compound & space group & method & intrinsic resistivity at 300 K [uOhm cm] \\
\hline
Sc2Hf3Si3 & P6_3/mcm, no. 193 & ML-DFT-r2SCAN & 62 \\
Ta3NbCu2C2 & Immm, no. 71 & ML-DFT-r2SCAN & 38 \\
CaTaN2 & R-3m, no. 166 & ML-DFT-r2SCAN & 52 \\
Ca3B2IrRh2C3 & Pmm2, no. 25 & ML-DFT-r2SCAN & 16 \\
TaFeGe & Pnma, no. 62 & ML-DFT-r2SCAN & 79 \\
Ca3NbAl2Ga & Pm, no. 6 & ML-DFT-r2SCAN & 86 \\
Y2Lu2Zn2GeRu2C & Pmmm, no. 47 & ML-PBEsol + spin-orbit coupling & 46 \\
LaSn & I4_1/amd, no. 141 & ML-PBEsol + spin-orbit coupling & 102 \\
Sc8Ag3CN2 & P1, no. 1 & ML-DFT-r2SCAN & 101 \\
Hf3Ta3N & Fd-3m, no. 227 & ML-DFT-r2SCAN & 215 \\
TaOs & Pm-3m & ML-DFT-r2SCAN & 33 \\
Li2AgCa & I4/mmm, no. 139 & ML-PBEsol + spin-orbit coupling & 14 \\
SrCaIn5Ag5 & P6/mmm & ML-DFT-r2SCAN & 20 \\
Mg3Sn2 & R-3c, no. 167 & ML-DFT-PBEsol & 51 \\
Li2CuAs & P63/mmc & ML-DFT-r2SCAN & 38 \\
Nb5V3Cu8Ag3 & I4mm, no. 107 & ML-DFT-PBEsol & 36 \\
Ca4In3Sn & P4/mmm, no. 123 & ML-PBEsol + spin-orbit coupling & 20 \\
LaAgSn & P6_3mc, no. 186 & ML-DFT-r2SCAN & 53 \\
CoNi2 & Immm, no. 71 & ML-DFT-r2SCAN & 2.1 \\
rock-salt thorium monophosphide & - & ML-DFT-r2SCAN & 13 \\
SrFe4Co2Si3 & P4/n & ML-DFT-PBEsol & 50 \\
Co4GeSi7 & P-43m, no. 215 & ML-DFT-r2SCAN & 13 \\
MgRu2Sn & Fm-3m, no. 225 & ML-DFT-r2SCAN & 9 \\
CoB5Ir3 & P6/mmm, no. 191 & ML-DFT-r2SCAN & 18 \\
Cu3AgAl2 & C2/c, no. 15 & ML-DFT-r2SCAN & 6 \\
Ta5Bi4 & I4/m, no. 87 & ML-PBEsol + spin-orbit coupling & 59 \\
Ta3Ga3HgBiAs4 & P4/nmm & ML-DFT-r2SCAN & 41 \\
Pt2SnSi2 & P6_3/mmc, no. 194 & ML-DFT-r2SCAN & 14 \\
TaIr5Al4 & P4/mmm, no. 123 & ML-DFT-r2SCAN & 8 \\
Y2Co5Si4 & Fmmm, no. 69 & ML-DFT-r2SCAN & 30 \\
Ba8La8Ir & Pmm2, no. 25 & ML-DFT-r2SCAN & 176 \\
Sr2Ca3Y2Co18Ni3 & P-6, no. 174 & ML-DFT-PBEsol & 30 \\